Estimated by a model fitted to DFT

boron nitride (space group F-43m, No. 216), Be_i diffusion, zinc-blende, +2 charge state | ML-estimated HSE06 | migration barrier: 1.73 eV
zinc-blende gallium arsenide, Hf at the Ga position paired with N at the As position | ML-predicted HSE06 (remark: shallow levels aren't counted) | transition level below conduction band (+1/0): 0.16 eV
c-indium oxide, Hf at the In position paired with Na at the In position | estimated HSE06 (remark: shallow levels aren't counted) | transition level above valence band (0/-1): 0.69 eV
sapphire (alumina), In at the Al position paired with N at the O position | ML-estimated HSE06 | binding energy (positive if they attract) (between neutral defects): 0.15 eV
gallium oxide (space group C2/m, No. 12), Bi_i diffusion, β-phase, +3 charge state | ML-predicted HSE06 | migration barrier: 1.31 eV
2H-tungsten disulfide (space group P63/mmc, No. 194), Cu at the W position paired with P at the S position | surrogate HSE06 (remark: shallow levels aren't counted) | transition level above valence band (0/-1): 0.34 eV
α-beryllium oxide, Ti at the Be position paired with an O vacancy | ML-HSE06 (remark: shallow levels aren't counted) | transition level above valence band (-2/-3): 8.74 eV
3C-SiC (space group F-43m), S on C's site next to Te on Si's site | ML-HSE06 | binding energy (positive if they attract) (S_C(+2) + Te_Si(+2) + 2 e⁻ → S_C–Te_Si(+2)): -0.82 eV
wurtzite gallium nitride, P at the N position paired with Fe at an interstitial site | ML-HSE06 (remark: shallow levels aren't counted) | transition level above valence band (+2/+1): 1.14 eV
monoclinic zirconia (space group P21/c, No. 14), O-on-Zr antisite defect paired with Si at the Zr position | estimated HSE06 (remark: shallow levels aren't counted) | transition level above valence band (-4/-5): 5.04 eV
monoclinic hafnium oxide (space group P21/c, No. 14), Cd at the Hf position paired with La at the Hf position | ML-estimated HSE06 | binding energy (positive if they attract) (Fermi level at mid-gap): -0.19 eV
rutile GeO2 (space group P42/mnm), In on Ge's site next to Y on Ge's site | estimated HSE06 (remark: shallow levels aren't counted) | transition level above valence band (+1/0): 0.21 eV